Surrogate-model predictions for real and hypothetical materials (not first-principles results):

Cu2CdSiTe4(001) contacted by DyH2(111) by ML-r2SCAN+rVV10 with HSE06 band edges (remark: this method failed a lab check; 4f levels left out) -> electron Schottky barrier 0.32 eV